Surrogate-model predictions

Task: estimate the estimated r2SCAN+rVV10 result for a film of tetragonal Mn<sub>2</sub>Au (110) on foordite SnNb<sub>2</sub>O<sub>6</sub> (100) (remark: this method failed a lab check: work of separation).
Answer: work of separation 0.99 J m-2